Output of a DFT surrogate for known or invented materials (not first-principles results)

| formula | space group | theory | result |
|---|---|---|---|
| Ca2IrInC | P4/mmm, tetragonal | ML-DFT-r2SCAN | unscreened free-carrier plasma energy ħω_p 4.40 eV |
| MgTiVO4 | P4122, tetragonal | ML-r2SCAN+U | single-crystal elastic constant C44 91.4 GPa |
| Rb3Pa2PuO9 | P-3m1, trigonal | ML-DFT-r2SCAN | Debye-averaged speed of sound 3.15 km s⁻¹ |
| WY2N2H11 | P1, triclinic | ML-r2SCAN+rVV10 shifted to the HSE06 gap | lowest photon energy with direct absorption coefficient α_dir ≥ 1 μm⁻¹ 1.99 eV |